Surrogate-model predictions

With ML-predicted HSE06, we obtain for In at a site normally held by Hf as a nearest neighbour of B occupying one Hf site in m-HfO2 a binding energy of the complex formed via B_Hf(+1) + In_Hf(0) → B_Hf–In_Hf(+1) of 1.32 eV.
With ML-predicted HSE06, we obtain for substitutional vanadium paired with substitutional bismuth in diamond cubic elemental silicon a complex binding energy (isolated defects minus complex) for Bi(Si)^{+} + vanadium(Si)^{+} -> (Bi(Si)-vanadium(Si))^{2+} of -0.05 eV.
Calculations on an extra, interstitial lithium atom beside a sulfur atom occupying an oxygen site in Hf0.5Zr0.5O2 in hafnia's polar orthorhombic form, with Hf and Zr in alternate (001) planes with ML-estimated HSE06 yield a binding energy (positive if they attract) (Fermi level at mid-gap) of 0.13 eV.
Calculations on a complex of Ti replacing a Si atom and a Mn_i interstitial in 4H-SiC with estimated HSE06 yield a defect-pair binding energy for Ti_Si(0) + Mn_i(+2) → Ti_Si–Mn_i(+2) of 0.69 eV.